These calculated values have been blurred a little, so none is exact

compound & space group & system & functional & binding energy (positive if they attract) (between neutral defects) [eV] \\
\hline
α-Al2O3 & R-3c & Hf on Al's site next to Si on Al's site & approximate HSE & 3.39 \\